Machine-learning estimates, not calculations

Crystal & Functional & Remark & Result \\
\hline
cubic TiN (100) with a hexagonal YCu5 (11-21) overlayer & ML-predicted r2SCAN+rVV10 & - & ideal work of separation (W_sep) 1.84 J m-2 \\
cubic Na3OCl (110) with a cubic InAs (110) overlayer & ML-predicted r2SCAN+rVV10 & - & ideal work of separation (W_sep) 1.01 J m-2 \\
Pbcn Mo2C(010) on Pnnm CrB4(001) & ML-predicted r2SCAN+rVV10 & - & ideal work of separation (W_sep) 5.58 J m-2 \\
cubic Cu (111) with a cubic ScAs (100) overlayer & ML-predicted r2SCAN+rVV10 & - & ideal work of separation (W_sep) 1.86 J m-2 \\
P4132 Mo3Al2C(100) on Pm-3m TmAu(100) & ML-predicted r2SCAN+rVV10 & - & ideal work of separation (W_sep) 3.57 J m-2 \\
orthorhombic Sr3SiO (010) with a cubic LaNi2 (100) overlayer & ML-predicted r2SCAN+rVV10 & this method failed a lab check: work of separation & ideal work of separation (W_sep) 1.82 J m-2 \\
cubic Mo (110) with a cubic Cu (100) overlayer & ML-predicted r2SCAN+rVV10 & - & ideal work of separation (W_sep) 4.34 J m-2 \\
tetragonal V3S (101) with a tetragonal MnIr (101) overlayer & ML-predicted r2SCAN+rVV10 & - & ideal work of separation (W_sep) 3.74 J m-2 \\
Nb (110) in contact with V2O5 (001) & ML-predicted r2SCAN+rVV10 & this method failed a lab check: a work of adhesion's change between two substrates & separation work 3.31 J m-2 \\
Fm-3m HoTe(100) on P63/mmc AuSn(10-11) & ML-predicted r2SCAN+rVV10 & - & ideal work of separation (W_sep) 1.45 J m-2 \\
orthorhombic SrZnO2 (001) with a tetragonal Na2HgO2 (001) overlayer & ML-predicted r2SCAN+rVV10 & - & ideal work of separation (W_sep) 0.64 J m-2 \\
Pm-3m YAg(100) on P63/mmc Dy(0001) & ML-predicted r2SCAN+rVV10 & - & ideal work of separation (W_sep) 2.31 J m-2 \\